Estimated by a model fitted to DFT

## P6/mmm NbB2(11-20) on Fm-3m Pt(100)
surrogate r2SCAN+rVV10 results
interfacial work of separation: 5.12 J/m2

## I4/mcm BaTe2(101) on R-3m BaTiF6(11-20)
surrogate r2SCAN+rVV10 results
interfacial work of separation: 0.48 J/m2

## Na2O(111) covered by Ag(111)
surrogate r2SCAN+rVV10 results
remark: this method failed a lab check: work of separation
interfacial work of separation: 0.53 J/m2

## Ti2N(111) covered by ThTe(110)
surrogate r2SCAN+rVV10 results
interfacial work of separation: 2.39 J/m2